Surrogate-model predictions

compound & theory & remark & ideal work of separation (W$_{sep}$) [J/m^2] \\
\hline
P-6m2 TaN(11-20) deposited on R-3 MnTiO$_{3}$(0001) & surrogate r2SCAN+rVV10 & this method failed a lab check: work of separation & 2.32 \\
Pnma IrGe(001) deposited on I4$_{1}$/amd Sn(110) & surrogate r2SCAN+rVV10 & - & 1.84 \\
P4/mmm CuAu(101) on P63/mmc Tm(0001) & surrogate r2SCAN+rVV10 & - & 3.5 \\
I41/a CaWO4(001) on Fm-3m ZrO2(110) & surrogate r2SCAN+rVV10 & - & 1.13 \\
Fm-3m Pb(111) deposited on P-3c1 Mg$_{4}$Ta$_{2}$O$_{9}$(0001) & surrogate r2SCAN+rVV10 & this method failed a lab check: work of separation & 0.52 \\
P4/mmm FePt(101) on Pmc21 AlInN2(110) [wurtzite (10-10)] & surrogate r2SCAN+rVV10 & this method failed a lab check: work of separation & 1.7 \\
P4$_{2}$/n Hf$_{3}$Ge(110) deposited on Pm-3m MgAu(110) & surrogate r2SCAN+rVV10 & - & 3.12 \\
Pm-3m VRh$_{3}$(110) deposited on C2/m AlNbO$_{4}$(110) & surrogate r2SCAN+rVV10 & this method failed a lab check: work of separation & 1.99 \\